Ac2Re4BrClO16 [Cmmm, No. 65] was studied in ML-DFT-r2SCAN, where its hole density of states mass equals 13.5 m_e.

Within ML-DFT-r2SCAN, Tl2AgCrS4 [P2_1/c, No. 14] (at 300 K) is found to have a frequency below which heat is carried (50%) of 21.3 cm-1.

Y3Hf3TaO8 [R-3m, No. 166] was studied in ML-DFT-r2SCAN, where its predicted band gap with spin-orbit coupling equals 0.02 eV.

Ca3Au7O2Ge2 [Imm2, No. 44] was studied in ML-DFT-r2SCAN, where its formation energy with spin-orbit coupling equals -0.93 eV/atom.

Sr(OH)2 [P2_12_12_1, No. 19] was studied in ML-DFT-r2SCAN, where its total infrared intensity equals 2637 km/mol.

AgNpH6 [C2/m, No. 12] was studied in ML-r²SCAN+rVV10, where its predicted band gap with spin-orbit coupling equals 0.80 eV.

Sr3Mg9Ti2Se12O4 [Fm-3m] was studied in ML-r²SCANh, of the electrons alone, at long wavelengths, where its refractive index equals 2.30.

Mg2ZnAl3 [R-3m, No. 166] was studied in ML-DFT-r2SCAN, where its wavelength (dip in reflectance) equals 634 nm.